# ML estimates for known or invented materials (not calculations)

[ML-r2SCAN+rVV10] silver(100) contact to 1L-BiOI: work of separation without relaxation = 0.5 J/m²
[ML-r2SCAN+rVV10] platinum(110) contact to 1L-antimonene: work of separation without relaxation = 3.3 J/m²
[ML-r2SCAN+rVV10] niobium carbide (100) contact to 1L-ZrS₂: work of separation without relaxation = 1.1 J/m²
[ML-r2SCAN+rVV10] titanium diselenide contact to 1L-HfSe₂: work of separation without relaxation = 0.3 J/m²
[ML-r2SCAN+rVV10] purple plague (111) contact to 1L-PtTe₂: work of separation without relaxation = 0.9 J/m²
[ML-r2SCAN+rVV10] zirconium silicon telluride contact to 1L-ZrS₂: work of separation without relaxation = 0.3 J/m²
[ML-r2SCAN+rVV10] niobium nitride (100) contact to 1L-MoSi₂N₄: work of separation without relaxation = 0.7 J/m²
[ML-r2SCAN+rVV10] monolayer GeSe on Rh(111): work of separation without relaxation = 2.4 J/m²